Predictions of a model fitted to DFT for real and hypothetical materials.

tetragonal Ba$_3$Hf$_2$O$_7$ (I4/mmm) | ML-r2SCAN, quasi-harmonic to first order | mean linear thermal expansion coefficient at 300 K from r2SCAN 8.3 ppm/K
Al5C3N (P63/mmc) | ML-r2SCAN | orientation-averaged linear expansion coefficient α(300 K) 6.2 ppm/K
Ta3Mo (Immm) | ML-r2SCAN | orientation-averaged linear expansion coefficient α(300 K) 5.9 ppm/K
trigonal Sr$_4$Mo$_6$O$_{19}$ (P$\bar{3}$m1) | ML-r2SCAN, quasi-harmonic to first order | mean linear thermal expansion coefficient at 300 K from r2SCAN 5.5 ppm/K
Ti4Ni3Ga (R-3m) | ML-r2SCAN, quasi-harmonic to first order | mean linear thermal expansion coefficient at 300 K from r2SCAN 11.2 ppm/K
orthorhombic TiSi$_8$Ni$_2$B$_4$ (Pnma) | ML-r2SCAN+rVV10, quasi-harmonic to first order | mean linear thermal expansion coefficient at 300 K from r2SCAN 6.9 ppm/K
monoclinic Ga$_2$Po$_5$ (P2$_1$/c) | ML-r2SCAN+rVV10 | orientation-averaged linear expansion coefficient α(300 K) 13.7 ppm/K
cubic IrAg$_7$ (Im$\bar{3}$m) | ML-r2SCAN, quasi-harmonic to first order | mean linear thermal expansion coefficient at 300 K from r2SCAN 17.0 ppm/K
Ti4AlC2Sb (P-6m2) | ML-r2SCAN, quasi-harmonic to first order | mean linear thermal expansion coefficient at 300 K from r2SCAN 8.1 ppm/K
monoclinic CdSn$_2$O$_2$Br$_2$ (C2/m) | ML-r2SCAN, quasi-harmonic to first order | mean linear thermal expansion coefficient at 300 K from r2SCAN 17.6 ppm/K
tetragonal Al$_8$O (P4$_2$/mnm) | ML-r2SCAN, quasi-harmonic to first order | mean linear thermal expansion coefficient at 300 K from r2SCAN 15.9 ppm/K
rhombohedral Cu$_{27}$Po$_2$Sb$_2$S$_{25}$ (R$\bar{3}$m) | ML-r2SCAN+rVV10 | orientation-averaged linear expansion coefficient α(300 K) 11.3 ppm/K
Na5TlTc7H7F50 (P-4n2) | ML-r2SCAN+rVV10 | orientation-averaged linear expansion coefficient α(300 K) 28.3 ppm/K
tetragonal Cu$_2$HgGeTe$_4$ (I4/m) | ML-r2SCAN+rVV10 | orientation-averaged linear expansion coefficient α(300 K) 10.3 ppm/K
cubic In$_2$B$_8$As$_9$P (P$\bar{4}$3m) | ML-r2SCAN+rVV10 | orientation-averaged linear expansion coefficient α(300 K) 4.8 ppm/K
trigonal Re$_3$TcC$_2$ (P$\bar{3}$m1) | ML-r2SCAN | orientation-averaged linear expansion coefficient α(300 K) 4.7 ppm/K